Machine-learning estimates, not calculations

[estimated r²SCAN+rVV10] CuPd(110) bonded to Li₂CO₃(001) (remark: this method failed a lab check: a work of adhesion's change between two substrates): ideal work of separation (W_sep) = 0.51 J m-2
[estimated r²SCAN+rVV10] P6₃/mmc Tl(101̄1) on P4₂/nmc ZrO₂(101) (remark: this method failed a lab check: work of separation): separation work = 0.47 J m-2
[estimated r²SCAN+rVV10] Fm-3m PtIn2(111) on P42/mnm CrO2(101): separation work = 1.43 J m-2
[estimated r²SCAN+rVV10] Pm3̄m ZrRh₃(110) on Aem2 Bi₂TeO₅(100) (remark: this method failed a lab check: work of separation): separation work = 1.72 J m-2